Surrogate-model predictions

HfO2 in P21/c, Ni migration by the interstitial mechanism, monoclinic, charge +3 / ML-DFT-r2SCAN / migration barrier: 3.55 eV